Within ML-rev-vdW-DF2, the (0001) surface of LaTe2 in P-3m1 is found to have a vacuum work function of 6.15 eV.
amorphous Si54Ta39Y7 oxide was studied in an ML model of a learned potential, where its density (d) equals 4.31 g/cm³.
Within an ML model of a dielectric-dependent hybrid + spin-orbit coupling, the PbTiO3/NaNbO3 heterojunction on a (001) SrTiO3 substrate (remark: this method failed a lab check) is found to have a barrier height for holes going from PbTiO3 to NaNbO3 of 1.28 eV.
ML GeS/Bi (01-12) was studied in ML-r2SCAN+rVV10 with HSE06 band edges (remark: this method failed a lab check), where its n-type Schottky barrier equals 1.10 eV.
Within ML-r2SCAN+rVV10 with HSE06 band edges, ML PtS2/Cu (110) (remark: this method failed a lab check) is found to have an n-type Schottky barrier of 0.99 eV.
Interstitial S in MgZn4S5 in I-4m2 was studied in ML-HSE06 (remark: further charges may be stable), where its (+/0) defect level above the top of the valence band equals 0.54 eV.
Within ML-r2SCAN+rVV10 with HSE06 band edges, LiF (100) on a BaAu2P4 (001) substrate is found to have a barrier height for holes going from LiF to BaAu2P4 of -4.74 eV.
Within ML-r2SCAN+rVV10 with HSE06 band edges, Cr (110) on a rock salt-structured SrO (110) substrate is found to have an n-type Schottky barrier of 0.90 eV.
Within ML-r2SCAN+rVV10 with HSE06 band edges, O_S in rubidium disulfide in P-62m (at the chemical potential limit most favorable to the defect) (remark: further charges may be stable) is found to have a defect formation energy at mid-gap of 1.38 eV.
Within an ML model of a dielectric-dependent hybrid + spin-orbit coupling, the PbZr0.75Ti0.25O3/LaInO3 heterojunction on a (001) SrZrO3 substrate (remark: this method failed a lab check) is found to have a barrier height for electrons going from PbZr0.75Ti0.25O3 to LaInO3 of 0.87 eV.
The (110) surface of Ta3RhAl2C in Fd-3m was studied in ML-r2SCAN, where its vacuum work function equals 4.16 eV.
A (10-10)-oriented surface of Y2ZnGe in R-3m was studied in ML-r2SCAN, where its vacuum work function equals 3.05 eV.